orthorhombic CaYIn8Co10 intermetallic [Cmmm, #65]; ML-r2SCAN; bulk modulus K: 96 GPa
Zr2GaO [P63/mmc]; ML-PBEsol; bulk modulus K: 149 GPa